Properties predicted by machine learning for materials that may not exist (not simulated directly):

ML-HSE06 run on Ba2WF8 (C2) finished: clamped-ion dielectric permittivity ε(∞) = 2.3
ML-r2SCAN run on GaIn(BO3)2 (R-3) finished: ε_elec from r2SCAN = 3.4